Predictions of a model fitted to DFT for possibly hypothetical materials

ML-r2SCAN+rVV10 run on monoclinic SbSe6Te2 (C2/m), (001) surface finished: electron work function = 5.46 eV